ML estimates for real and hypothetical materials (not simulated directly).

Calculations on O on As's site in SbAs3Se6 (P21/m) with ML-r2SCAN+rVV10 with HSE06 band edges (remark: further charges may be stable) yield a (0/−) charge transition level above the VBM of 0.15 eV. With ML-r2SCAN+rVV10, we obtain for C10H12N4O5 (P-1) an effective mass of electrons of 7.9 m_0. With ML-r2SCAN+rVV10 with HSE06 band edges, we obtain for SrGeTeO6(11-22) (P312) on Ba2OTe(001) (P4/nmm) a valence-band offset (film minus the substrate) of -3.04 eV. With ML-r²SCAN, we obtain for DyTbIrAu (F-43m) an enthalpy of formation of -0.93 eV/atom. Calculations on Ba6RhAgAu2 (R3) with ML-r²SCAN yield a shear modulus of 8.2 GPa. Calculations on SrMnGeBi2S6 (Cmcm) with ML-HSE06 yield an ion-clamped dielectric constant of 9.0. Calculations on CaFeScO4 (Pmc21) with ML-r2SCAN+U yield a shear modulus of 84 GPa. With ML-r2SCAN+rVV10, we obtain for a TaSi2(0001) (P6422)/BaBr2(001) (Pnma) stack (remark: this method failed a lab check) a work of separation W_sep of 0.63 J m-2. Calculations on Tm2BeO4(101) surface (Pnma) with an ML model of the study of adsorption in HSE06 (starting from r2SCAN's structures) yield an E_ads of CO (HSE06) of -0.60 eV. Calculations on KRuMnBr6 (C2) with ML-r2SCAN+U+rVV10 yield an effective mass of electrons of 8.8 m_0. With ML-r2SCAN with HSE06 band edges, we obtain for a Si-for-Ga substitution (SiGa) in Mg2GaSbN4 (Pmn21) (remark: further charges may be stable) a (+/0) charge transition level above the VBM of 2.62 eV. With ML-HSE06+SOC, we obtain for the interface of InP0.5625Sb0.4375 with MgSe, coherently strained to (001)-oriented InAs (remark: this method failed a lab check) a conduction-band offset (second layer minus the first layer) of 0.82 eV. With ML-HSE06, we obtain for Ru3SbSn2 (Pnma) an estimated electronic band gap of 0.00 eV. With ML-r²SCAN, we obtain for In5Ru4Pd (P4/mmm) a bare plasma frequency ωpl of 4.74 eV. With ML-r²SCAN, we obtain for a neutral Ta vacancy in Ta4CN3 (P-3m1) (Ta-rich) a formation energy E_f of 1.67 eV. Calculations on BaPbSnF6 (P4/nmm) with ML-HSE06 yield an ion-clamped dielectric constant of 2.92. Calculations on Sb(0001) on LaOCl(001) (matlockite structure) with ML-r2SCAN+rVV10 with HSE06 band edges yield an n-type SBH of 2.00 eV. Calculations on a CaSe(100) (Fm-3m)/MgSe2(100) (Pa-3) stack with ML-r2SCAN+rVV10 (remark: this method failed a lab check) yield a work of separation W_sep of 0.46 J m-2. Calculations on Ca5VP4(01-12) surface (R-3m) with ML-r²SCAN yield a γ_surf of 0.69 J m-2. Calculations on Ba hopping between interstitial positions in Ba2NiGe2O7 (Pc) (ion charge: 2, path: the easiest) with ML-HSE06 on a learned potential's paths yield a migration energy of 0.67 eV. Calculations on SrCe6Mg2U3N12(121) surface (Imm2) with ML-RPBE yield a DFT-RPBE OOH adsorption energy of 1.61 eV. With ML-r2SCAN with HSE06 band edges, we obtain for interstitial H in Na3VO4 (I-42m) (remark: further charges may be stable) a (+/0) charge transition level above the VBM of 3.53 eV. Calculations on LaRh3 on AlAs(001) with ML-r²SCAN yield an interface energy per unit area of -0.24 J m-2. With ML-r2SCAN+rVV10, we obtain for Sb2Mg3N(20-21) surface (P63/mmc) a γ_surf of 0.70 J m-2.